# Surrogate-model predictions for known or invented materials (not calculations)

When a (110) slab of monoclinic Al2O9Ti3 (Cc, #9) is calculated with an ML model of the study of adsorption in HSE06+D4 (starting from r2SCAN's structures), the H2O adsorption energy (HSE06+D4) is -1.2 eV.
We ran an ML model of the study of adsorption in HSE06+D4 (starting from r2SCAN's structures) on a (001) slab of alpha-O5PTa and found that its energy change on sulfur adsorption using the HSE06 hybrid functional with Grimme's D4 dispersion is 1.6 eV.
When a (100) slab of triclinic Pt3Ti2 (P-1, #2) is calculated with ML-r²SCAN, the meta-GGA (r2SCAN) adsorption energy for *S is -2.4 eV.
We ran an ML model of the study of adsorption in HSE06 (starting from r2SCAN+rVV10's structures) on a (10-15) slab of trigonal ordered MoSe0.5S1.5 (P3m1, #156) and found that its Ead of H using HSE06 is -0.7 eV.
When the (110) surface of ScTiOsRh (Fm-3m) is calculated with an ML model of the study of adsorption in HSE06 (starting from r2SCAN+rVV10's structures), the ΔE_ads(CO) at the HSE06 level is -2.6 eV.
When a (001) slab of tetragonal La3Pt4Si (I4/mmm, #139) is calculated with ML-RPBE, the DFT (RPBE) adsorption energy for H* is -0.3 eV.
We ran an ML model of the study of adsorption in HSE06 (starting from r2SCAN's structures) on a (100) slab of cubic Ag3NbS4 (P-43m, #215) and found that its Ead of H using HSE06 is 0.8 eV.
When a (010) slab of orthorhombic CuDy2Ge6 (Amm2, #38) is calculated with an ML model of the study of adsorption in HSE06+D4 (starting from r2SCAN's structures), the energy change on hydrogen adsorption using the HSE06 hybrid functional with Grimme's D4 dispersion is -0.5 eV.
When a (10-1) slab of monoclinic Al3Mo (C2/m, #12) is calculated with ML-RPBE, the DFT (RPBE) adsorption energy for N* is -0.9 eV.
When a (001) slab of tetragonal Al3LaMg (I4mm, #107) is calculated with ML-RPBE, the DFT (RPBE) adsorption energy for H* is -0.2 eV.
We ran ML-r²SCAN on a (101) slab of monoclinic Li5N8V4 (P2, #3) and found that its meta-GGA (r2SCAN) adsorption energy for *O is -0.4 eV.
When a (001) slab of orthorhombic Co26Mg8N9 (Amm2, #38) is calculated with ML-r²SCAN, the HCOO adsorption energy using the regularized-restored SCAN (r²SCAN) functional is -2.5 eV.
When a (111) slab of cubic Mn3Pd (Fm-3m, #225) is calculated with an ML model of the study of adsorption in HSE06 (starting from r2SCAN's structures), the Ead of S using HSE06 is -2.3 eV.
When the (001) surface of NiGe5Ag (P4/mmm) is calculated with an ML model of the study of adsorption in HSE06+D4 (starting from r2SCAN+rVV10's structures), the energy change on sulfur adsorption using the HSE06 hybrid functional with Grimme's D4 dispersion is -0.4 eV.
We ran ML-BEEF-vdW, on RPBE's structures on a (010) slab of monoclinic MnNiSi2 (Cm, #8) and found that its BEEF-vdW adsorption energy of CH3 is 0.6 eV.
We ran an ML model of the study of adsorption in HSE06+D4 (starting from r2SCAN's structures) on a (132) slab of orthorhombic AgLa2Zn5 (Cmcm, #63) and found that its CO adsorption energy (HSE06+D4) is -1.4 eV.
When the (100) surface of Ba2Be2HfO6 (C2/m) is calculated with an ML model of the study of adsorption in HSE06 (starting from r2SCAN's structures), the ΔE_ads(H2O) at the HSE06 level is -0.8 eV.
When a (010) slab of orthorhombic As2MnNi3P2 (Pmn21, #31) is calculated with an ML model of the study of adsorption in HSE06+D4 (starting from r2SCAN's structures), the OH adsorption energy (HSE06+D4) is -0.1 eV.
When a (10-1) slab of monoclinic BaO4Rb2Si (C2/m, #12) is calculated with ML-r²SCAN, the OH adsorption energy using the regularized-restored SCAN (r²SCAN) functional is 1.0 eV.
When a (001) slab of monoclinic AgIr5 (P2/m, #10) is calculated with ML-RPBE, the DFT (RPBE) adsorption energy for H* is 0.1 eV.
When the (211) surface of Ni2ZrO5 (Pnnm) is calculated with ML-RPBE, the RPBE Ead(CO) is -0.9 eV.
We ran ML-RPBE on a (111) slab of tetragonal Ga4MgNi5 (P4/mmm, #123) and found that its DFT (RPBE) adsorption energy for N* is 0.2 eV.
We ran ML-RPBE on a (011) slab of orthorhombic CaIr4La (Imm2, #44) and found that its DFT (RPBE) adsorption energy for N* is -0.8 eV.
When a (001) slab of tetragonal TeY2 (I4/mmm, #139) is calculated with ML-r²SCAN, the meta-GGA (r2SCAN) adsorption energy for *H is -0.5 eV.